Surrogate-model predictions

{"formula": "NaCl-type LiI(100) on an orthorhombic Ag₂GeS₃(100) substrate", "xc": "surrogate r2SCAN+rVV10", "interface separation energy [J m-2]": 0.2}
{"formula": "tetragonal Ga₂AsP(112) [zincblende (110)] on a cubic SiGe(110) substrate", "xc": "surrogate r2SCAN+rVV10", "interface separation energy [J m-2]": 2.5}
{"formula": "P6/mmm YCu5(10-10) on P63/mmc Tc(0001)", "xc": "surrogate r2SCAN+rVV10", "interface separation energy [J m-2]": 3.4}
{"formula": "trigonal MgBr₂(0001) on a tetragonal SnO₂(110) substrate", "xc": "surrogate r2SCAN+rVV10", "interface separation energy [J m-2]": 0.3}
{"formula": "face-centered cubic Rh(110) on a tetragonal KAgO(101) substrate", "xc": "surrogate r2SCAN+rVV10", "remark": "this method failed a lab check: work of separation", "interface separation energy [J m-2]": 1.4}
{"formula": "orthorhombic Ca₃VN₃(010) on a hexagonal GaN(112̄0) substrate", "xc": "surrogate r2SCAN+rVV10", "interface separation energy [J m-2]": 1.6}
{"formula": "trigonal Ta₂C(101̄0) on a tetragonal YPO₄(110) substrate", "xc": "surrogate r2SCAN+rVV10", "remark": "this method failed a lab check: work of separation", "interface separation energy [J m-2]": 1.9}
{"formula": "monoclinic Al₂O₃(100) on a ReO3-type ScF₃(100) substrate", "xc": "surrogate r2SCAN+rVV10", "interface separation energy [J m-2]": 0.5}